| Crystal | Space group | Method | Electron effective mass m* [m_e] |
|---|---|---|---|
| Br1 Cl5 Zr2 | Amm2 | ML-r²SCAN+rVV10 | 1.82 |